Estimates, from a fitted model

Columns: ML-estimated direct gap [electron-volts]; ML-estimated volume per atom [Å³]
As1 Os1 Sb1 is 1.15, 18.9
Cu1 Er1 Se3 Sr1 Te2 is 1.06, 26
Cu1 In2 Se4 is 1.03, 26
Al2NiS4 is 1.82, 18.4
In2BeS4 (space group Fd-3m) is 2.80, 19.6
Al0.008Ge0.8308Si0.026As0.1352 is 0.87, 23
As4 Si1 Sn1 Zn2 is 1.54, 23
Ni1 O8 P1 W2 is 2.41, 11.6